README: all listed values are machine-learned estimates of what the stated method would give and should not be cited as calculations or measurements. Some random noise has been added.

Our estimated r²SCAN+rVV10 estimate of the relaxed separation work for the TiN(001)/Ta-ended Ta2AlC(0001) stack with 0.41 ML of S between the layers (remark: this method has passed no lab check, and failed one on pairs that react) is about 1.4 J/m^2.
With estimated DFT-r2SCAN, the segregation energy (dopant energy at the best interface site minus that inside the semiconductor) for an extra Ta atom between lattice sites at the boundary between Ge(110) and a film of Sb (arsenic type) (remark: an idealized interface) is -1.97 eV.
For the Li(110)-on-HfC(110) interface carrying 1.3e15 B atoms per square centimetre (remark: not checked against measurements), the relaxed interfacial work of separation expected from estimated DFT-r2SCAN is 1.85 J/m^2.
Q: What is the estimated DFT-HSE06 binding energy of the complex (> 0 is attractive) for neutral pair from neutral constituents for Y on Ge's site next to interstitial Hf in zinc-blende SiGe (F-43m, an ordered alloy)? A: 2.39 eV.
The estimated DFT-r2SCAN solute segregation energy (energy with the dopant at its preferred interface site less that with it in the semiconductor) for the Au_i defect in the interfacial region of V3Rh/Ge(111) (remark: an idealized interface) is -2.79 eV.
Modelling a vacancy of Ga next to interstitial Cr in zinc-blende GaP (F-43m) with estimated DFT-HSE06, one finds that the pairing energy (neutral defects, positive = bound) is 5.0 eV.
Note that the estimated DFT-HSE06 pair binding energy (positive means attraction) for neutral defects for Ba on Si's site next to O on Ge's site in zinc-blende SiGe (F-43m, an ordered alloy) is 3.2 eV.
Note on a film of Al(001) on LaScO3(100) with Cl impurities at 7.7e14 cm⁻² at the interface (remark: not checked against measurements): relaxed work of adhesion with estimated DFT-r2SCAN is 1.1 J/m^2.
For a substitutional Nb impurity at the Al site neighboring a vacancy on the O sublattice in rhombohedral LaAlO$_{3}$ (No. 167), the pair binding energy (positive = bound) for neutral defects expected from estimated DFT-HSE06 is 0.6 eV.
